Estimated by a model fitted to DFT

Within ML-estimated r2SCAN+rVV10, Al (001) deposited on HfSi (111) (remark: this method has passed no lab check, and failed one on pairs that react) is found to have an interface separation energy of 2.4 J m-2. trigonal SnS2 (0001) on a trigonal La2O2S (0001) substrate was studied in ML-estimated r2SCAN+rVV10, where its work of separation per unit area equals 0.3 J m-2.